(110) Ba5Ru2O10 surface (C222_1) | ML-r²SCAN | surface energy 0.73 J/m2
P4/nmm NaMgAs (001)/R-3m CsICl2 (01-12) | ML-r2SCAN+rVV10 (remark: this method failed a lab check) | work of separation 0.32 J/m²
YI3 in bilayer form | ML-r2SCAN+rVV10 (remark: this method failed a lab check) | work of separation 0.171 J/m²
LiPbVO4 (P2_1/m) | ML-r2SCAN+rVV10 | hole mass 2.11 m_e